Approximate values: calculated results with some random noise added.

The minimum segregation energy that approximate r²SCAN assigns to the W host with Ga solute at T = 800 K is about -1.2 eV.
For Zn in W at 750 K, the approximate r²SCAN minimum segregation energy is -1.07 eV.
Next is the Rh host with Mg solute at T = 600 K, where approximate r²SCAN puts the minimum segregation energy at about -0.55 eV.
Result for the Ru host with Mn solute at T = 600 K, approximate r²SCAN level, minimum segregation energy: -0.1 eV.
For Hg in Co at 400 K, we find the approximate r²SCAN minimum segregation energy to be about -1.34 eV.
For the Pt host with Ge solute at T = 650 K, the minimum segregation energy at the approximate r²SCAN level of theory is about -1.02 eV.
Within approximate r²SCAN, the minimum segregation energy for the Mo host with Tl solute at T = 400 K comes to -1.8 eV.
If approximate r²SCAN is used for the Al host with Nb solute at T = 500 K, the resulting minimum segregation energy is about -0.46 eV.
Note that the approximate r²SCAN minimum segregation energy for the Co host with N solute at T = 750 K is about -1.2 eV.
At the approximate r²SCAN level, the minimum segregation energy for the Co host with Al solute at T = 700 K is -0.17 eV.
In approximate r²SCAN, the minimum segregation energy associated with the Au host with Cl solute at T = 400 K is about -0.9 eV.
For the minimum segregation energy of the W host with Ga solute at T = 800 K, approximate r²SCAN yields about -1.29 eV.
For Y in Co at 450 K, the minimum segregation energy at the approximate r²SCAN level of theory is -3.04 eV.
For reference, the approximate r²SCAN minimum segregation energy for the Rh host with W solute at T = 600 K is 0.0 eV.
Going by approximate r²SCAN, the minimum segregation energy for the Ru host with Ba solute at T = 850 K should be about -2.62 eV.
The approximate r²SCAN number for the minimum segregation energy of the Cu host with Ir solute at T = 750 K is -0.09 eV.
We report the approximate r²SCAN minimum segregation energy for the Ag host with Br solute at T = 650 K as -0.64 eV.
